Machine-learning estimates, not calculations

## silicon, Ag on Si's site next to Ge on Si's site
ML-estimated HSE06 results
remark: shallow levels aren't counted
transition level above valence band (0/-1): 0.79 eV